These calculated values have been blurred a little, so none is exact

Calculations on the (Sn$_{Hf}$ + V$_{O}$) complex in monoclinic HfO$_{2}$ with approximate HSE06 yield a binding energy (positive if they attract) (between neutral defects) of 1.93 eV.

With approximate r2SCAN, we obtain for interstitial Ru diffusion in zircon-type ZrSiO$_{4}$ (q = +1, unpaired electrons: 1) (remark: If the spin changes on the way, to 3 unpaired electrons, the barrier in r2SCAN could be as low as 1.00 eV; If the spin changes on the way, to 3 unpaired electrons, the barrier in HSE06 could be as low as 1.02 eV) a migration barrier (at least along [0 0 1]) of 1.41 eV.

With approximate HSE06, we obtain for the (Si$_{Ga}$ + Te$_{P}$) complex in zincblende GaP a transition level above valence band (+2/0) of 1.79 eV.

Calculations on the (Mg$_{Si}$ + V$_{O}$) complex in low quartz (SiO$_{2}$) with approximate HSE06 (remark: the host may rearrange around Mg_Si(0)) yield a binding energy (positive if they attract) (between neutral defects) of 5.85 eV.